Estimated by a model fitted to DFT

{"formula": "indium(110)/titanium disilicide (111) (Fddd) stack", "xc": "ML-predicted r2SCAN+rVV10", "work of separation [J/m²]": 1.31}
{"formula": "osmium(0001)/gallium nitride (10−10) (wurtzite structure)", "xc": "ML-predicted r2SCAN+rVV10", "remark": "this method failed its lab check", "work of separation [J/m²]": 2.35}
{"formula": "VIr₃(111)/silicon(100) stack", "xc": "ML-predicted r2SCAN+rVV10", "remark": "this method failed a lab check: work of separation", "work of separation [J/m²]": 3.63}
{"formula": "Pnnm PtGe2(110) on Fm-3m Al(100)", "xc": "ML-predicted r2SCAN+rVV10", "work of separation [J/m²]": 1.49}
{"formula": "TiRu(111)/cesium(110) stack", "xc": "ML-predicted r2SCAN+rVV10", "work of separation [J/m²]": 1.06}
{"formula": "barium tritelluride (001)/zinc aluminum selenide (001) stack", "xc": "ML-predicted r2SCAN+rVV10", "work of separation [J/m²]": 0.44}
{"formula": "P63/mmc Mg(0001) on Fd-3m YIr2(110)", "xc": "ML-predicted r2SCAN+rVV10", "work of separation [J/m²]": 3.07}
{"formula": "Zr₃O(0001)/trivanadium silicide (111) stack", "xc": "ML-predicted r2SCAN+rVV10", "work of separation [J/m²]": 4.47}
{"formula": "Ti₅Al₂C₃(0001)/SiGe(110) stack", "xc": "ML-predicted r2SCAN+rVV10", "remark": "this method failed a lab check: work of separation", "work of separation [J/m²]": 3.84}
{"formula": "P63/mmc Tc(10-11) on Pm-3m CsPbF3(110)", "xc": "ML-predicted r2SCAN+rVV10", "remark": "this method failed a lab check: work of separation", "work of separation [J/m²]": 0.98}
{"formula": "niobium disilicide (10-10)/lanthanum oxyfluoride (100) stack", "xc": "ML-predicted r2SCAN+rVV10", "remark": "this method failed a lab check: work of separation", "work of separation [J/m²]": 1.37}
{"formula": "gold(100)/copper scandium oxide (11-22) stack", "xc": "ML-predicted r2SCAN+rVV10", "remark": "this method failed a lab check: work of separation", "work of separation [J/m²]": 1.38}